These calculated values have been blurred a little, so none is exact

α-Al2O3, N on the O site paired with Y at an Al site | approximate HSE06 | charge-conserving binding energy for N_O(-1) + Y_Al(0) → N_O–Y_Al(-1): 0.33 eV
ferroelectric orthorhombic HfO2, first-neighbour pair formed by Sc substituting for Hf and the Si-on-Hf substitution | approximate HSE06 | 0/-1 thermodynamic level (from VBM): 1.73 eV
α-quartz SiO2, F_O-N_O complex | approximate HSE06 (remark: F_O–N_O(0) has rearranged away from the named sites) | binding energy (positive if they attract) (F_O(+1) + N_O(-1) → F_O–N_O(0)): 3.38 eV
silicon, one Cl atom in an interstitial position and substitutional Sn on the Si site on neighbouring sites | approximate HSE06 | neutral-state association energy: -0.88 eV